monoclinic Si$_{2}$O (P2$_{1}$/m, No. 11) by ML-r2SCAN+rVV10 → conduction-band density-of-states effective mass 0.9 m_e